Estimated by a model fitted to DFT

gallium arsenide GaAs, Sc_{Ga}-Sc_{Ga} complex by ML-predicted HSE06 → binding energy (positive if they attract) (between neutral defects) 0 eV
SnO2 in P42/mnm, Cu migration by the vacancy mechanism, rutile, on Sn's site, paired with a vacancy of Sn, charge -6 by ML-predicted HSE06 → migration barrier 1.85 eV
quartz-type GeO₂, pair made of interstitial vanadium and an oxygen-site vacancy by estimated HSE06 → binding energy (positive if they attract) (Fermi level at mid-gap) 0.5 eV
HfZrO4 in Pc, K on Zr's site next to interstitial H, an ordered alloy by estimated HSE06 → binding energy (positive if they attract) (K_Zr(-3) + H_i(-1) → K_Zr–H_i(-4)) 0.32 eV
B1 N1 in F4̄3m, No. 216, Y_{B}-C_{B} complex by ML-predicted HSE06 → binding energy (positive if they attract) (between neutral defects) 0.81 eV
bixbyite In₂O₃, Feᵢ-Zr_{In} complex by estimated HSE06 (remark: shallow levels aren't counted) → transition level above valence band (+3/+2) 1.56 eV
gallium antimonide GaSb, O_{Sb}-B_{Ga} complex by ML-predicted HSE06 → binding energy (positive if they attract) (Fermi level at the valence band's top) 0.12 eV
Si2N2O in Cmc21, Cd on Si's site next to Y on Si's site by ML-predicted HSE06 → binding energy (positive if they attract) (Cd_Si(-2) + Y_Si(-1) → Cd_Si–Y_Si(-3)) -1.25 eV
alpha-quartz SiO₂, Hᵢ-Be_{Si} complex by estimated HSE06 (remark: shallow levels aren't counted) → transition level above valence band (+1/0) 0.83 eV
monoclinic Ga₂O₃, In_{Ga}-Ga_{O} complex by estimated HSE06 → binding energy (positive if they attract) (between neutral defects) 0.21 eV
Si, Pd_{Si}-Ga_{Si} complex by estimated HSE06 (remark: shallow levels aren't counted) → transition level below conduction band (0/-1) 0.36 eV
titanium oxide TiO₂ in P4₂/mnm, No. 136, interstitial aluminum diffusion, rutile, singly positive by ML-estimated r²SCAN → migration barrier 1.31 eV
cubic diamond (C), Nᵢ-Al_{C} complex by surrogate HSE06 → binding energy (positive if they attract) (Al_C(-1) + N_i(0) → Al_C–N_i(-1)) 0.69 eV
monoclinic ZrO2 in P21/c, F on O's site next to Fe on Zr's site by ML-estimated HSE06 (remark: shallow levels aren't counted) → transition level above valence band (+1/0) 0.97 eV
GaP in F-43m, Y migration by the interstitial mechanism, zinc-blende, charge +1 by surrogate HSE06 → migration barrier 1.47 eV
gallium nitride GaN, Liᵢ-As_{Ga} complex by ML-HSE06 → binding energy (positive if they attract) (Fermi level at the valence band's top) -0.94 eV
titanium nitride TiN, V_{Ti}-mediated P_{Ti} diffusion by ML-predicted r²SCAN → migration barrier 3.79 eV
indium phosphide InP, Ti_{In}-Be_{In} complex by estimated HSE06 → binding energy (positive if they attract) (Fermi level at the conduction band's bottom) 0.01 eV
alpha-Al₂O₃ in R3̄c, No. 167, Oᵢ-Ca_{Al} complex by ML-estimated HSE06 (remark: shallow levels aren't counted) → transition level above valence band (-1/-3) 4.65 eV
m-HfO₂, V_{Hf}-Y_{Hf} complex by ML-estimated HSE06 (remark: shallow levels aren't counted) → transition level below conduction band (-1/-3) 3.53 eV
cubic BAs in F-43m, O on As's site next to Si on B's site by estimated HSE06 (remark: shallow levels aren't counted) → transition level above valence band (+1/0) 0.49 eV
zinc oxide ZnO, Cu_{Zn}-C_{O} complex by ML-predicted HSE06 (remark: shallow levels aren't counted) → transition level above valence band (+4/+3) 0.36 eV
C1 Si1 in F4̄3m, No. 216, V_{C}-mediated Lu_{C} diffusion, 3C, singly positive by ML-predicted r²SCAN → migration barrier 6.34 eV
tetragonal SrTiO₃, Fe_{Sr}-Ag_{Ti} complex by ML-estimated HSE06 → binding energy (positive if they attract) (Ag_Ti(-3) + Fe_Sr(-1) → Ag_Ti–Fe_Sr(-4)) -0.02 eV
2H-MoS₂, Sb_{Mo}-Li_{Mo} complex by surrogate HSE06 → binding energy (positive if they attract) (Li_Mo(0) + Sb_Mo(-1) + h⁺ → Li_Mo–Sb_Mo(0)) 0.68 eV
aluminum nitride AlN, Zn_{Al}-Sn_{Al} complex by ML-HSE06 (remark: shallow levels aren't counted) → transition level above valence band (+1/0) 0.41 eV
yttrium oxide Y₂O₃ in Ia3̄, No. 206, interstitial tellurium diffusion, bixbyite, doubly negative by estimated r²SCAN → migration barrier 1.57 eV
calcium fluoride CaF₂ in Fm3̄m, No. 225, V_{F}-mediated As_{F} diffusion, fluorite-type, singly negative by ML-estimated r²SCAN → migration barrier 2.23 eV
β-Si₃N₄, Hᵢ-La_{Si} complex by ML-HSE06 → binding energy (positive if they attract) (between neutral defects) 4.37 eV
zinc telluride ZnTe, interstitial chromium diffusion, singly positive by estimated r²SCAN → migration barrier 0.51 eV
zinc-blende ZnSe in F-43m, Li on Zn's site next to Mg on Zn's site by surrogate HSE06 → binding energy (positive if they attract) (Fermi level at mid-gap) 0.03 eV
zinc-blende SiGe in F4̄3m, No. 216, Nᵢ-Bi_{Si} complex, ordered alloy by surrogate HSE06 → binding energy (positive if they attract) (Fermi level at the valence band's top) 0.04 eV